# Estimates from a network trained on simulations for possibly hypothetical materials (not simulated directly)

Within ML-r2SCAN+rVV10, glassy Zn₂₄.₅Si₁₂.₉Hf₄.₁O₅₈.₅ (remark: a learned potential made the glass) is found to have a density of 4.92 g/cm³.

Within ML-DD-r2SCANH with spin-orbit coupling, Mg₆Cd₃Te₁₀OsS in P-1, no. 2 is found to have an estimated band gap of 1.25 eV.

NiCr5O9 in P-3 was studied in ML-HSE06, where its estimated band gap equals 0.89 eV.

1L MoS₂ in contact with NbSe₂ was studied in ML-r2SCAN+rVV10 with HSE06 band edges (remark: this method failed a lab check), where its electron barrier equals 1.42 eV.

Within ML-r2SCAN+rVV10, orthorhombic YGe₃(010)/monoclinic TaSb₂(001), lattice match 4 (remark: this method failed a lab check) is found to have a work of separation of 2.96 J/m².

Y on AlSb(110) was studied in ML-r2SCAN, where its interface energy equals -1.83 J/m².

Within ML-r2SCAN+U, NaFeSnO₄ in Pmc2₁, no. 26 is found to have a hole mass of 2.77 m_e.

Within ML-r2SCAN, amorphous Fe74B19P7 (remark: a learned potential made the glass) is found to have a density of 7.15 g/cm³.

Within ML-r2SCAN+rVV10, glassy GeSiTeS (atomic ratio Ge:Si:Te:S = 29:18:12:41) (remark: a learned potential made the glass) is found to have a density of 3.31 g/cm³.

glassy Al₁₉Si₁₀.₉Ti₆.₆O₆₃.₅ was studied in ML-r2SCAN (remark: a learned potential made the glass), where its static dielectric constant equals 8.3.

3C-SiC(001) covered by NbIr₃ was studied in ML-r2SCAN with HSE06 band edges (remark: this method failed a lab check), where its electron barrier equals 0.76 eV.

melt-quenched amorphous CoFeB (atomic ratio Co:Fe:B = 46:32:22) was studied in ML-r2SCAN (remark: a learned potential made the glass; the modulus is about 15% above a fully relaxed glass's), where its Young's modulus equals 184 GPa.

Sr3AlGaPb3NO in Fm-3m was studied in ML-r2SCAN, where its shear modulus equals 28.4 GPa.

TcFe in R-3m, no. 166 was studied in ML-r2SCAN, where its formation energy equals 0.11 eV per atom.

Within ML-DD-RSH-CAM with spin-orbit coupling, ScSnSe₃ in P-31m, no. 162 is found to have an estimated band gap of 1.27 eV.

CaAlSi₂ in P-3m1, no. 164 was studied in ML-r2SCAN, where its plasma frequency equals 2.35 eV.

O migration by the vacancy mechanism in NO3Br in P21/m (charge: -2, path: the easiest) was studied in ML-r2SCAN on a learned potential's paths, where its migration barrier equals 0.57 eV.

Within ML-r2SCAN+rVV10, glassy B₂₀.₆Al₁₁.₃Mg₁₀.₁O₅₈ (remark: a learned potential made the glass) is found to have a Young's modulus of 81 GPa.

Within ML-r2SCAN, Na₃Ba₁₀Cu₂Nb₁₅O₅₀ in P2/m, no. 10 is found to have a formation energy of -2.97 eV per atom.

Within ML-r2SCAN+rVV10 with HSE06 band edges, a film of trigonal SrSb₂O₆(11-20) on orthorhombic Zn₂PN₃(100) is found to have a valence offset (film less substrate) of -2.30 eV.

Al replacing Zn (AlZn) in Mg₂HgZnS₄ in I-42m, no. 121 was studied in ML-HSE06 (remark: further charges may be stable), where its transition level above valence band (+1/0) equals 2.79 eV.

Within ML-r2SCAN, AlO(OH) in Pnma is found to have an electronic permittivity by r2SCAN of 2.90.

the In₀.₅₆₂₅Al₀.₄₃₇₅As₀.₃₁₂₅P₀.₆₈₇₅–Mg₀.₀₆₂₅Zn₀.₉₃₇₅Se heterointerface on a (001) InP substrate was studied in ML-HSE06 + SOC (remark: this method failed a lab check), where its electron barrier from the first layer into the second equals -0.16 eV.

Within ML-r2SCAN, Ta₉O₂₁(PO₄) in I-4, no. 82 (temperature: 300) is found to have a mean lattice thermal conductivity with one isotope of each element at 300 K by the Boltzmann equation in r2SCAN of 4.5 W/(m K).

amorphous In92Sb8 oxide was studied in ML-r2SCAN+rVV10 (remark: a learned potential made the glass), where its density equals 6.84 g/cm³.

The Rh_Pd + Pd_Rh antisite pair in Pd₃RhZn₄ in P4/mmm, no. 123 (charge: 0) was studied in ML-r2SCAN, where its energy to exchange two nearby atoms equals 0.11 eV.

RbCuCoO₂ in P1, no. 1 was studied in ML-r2SCAN+U (remark: without LO-TO splitting), where its highest zone-center phonon frequency equals 704 cm⁻¹.

Within ML-HSE06, on the structure from r2SCAN, Mg₂GaTaN₄ in Pmn2₁, no. 31 is found to have an electronic permittivity in HSE06 of 4.82.

1L WSe₂ in contact with Ti₃C₂Cl₂ was studied in ML-r2SCAN+rVV10, where its unrelaxed work of separation equals 0.28 J/m².

Within ML-r2SCAN+rVV10, 1L Bi₂Te₃ in contact with RuO₂(110) is found to have a unrelaxed work of separation of 0.57 J/m².

Within ML-r2SCAN+rVV10, Sn₅Se₄ in P2₁/c, no. 14 is found to have a shear modulus of 14.7 GPa.

InAlP₂(110) covered by ScAu was studied in ML-r2SCAN with HSE06 band edges (remark: this method failed a lab check), where its electron barrier equals 0.90 eV.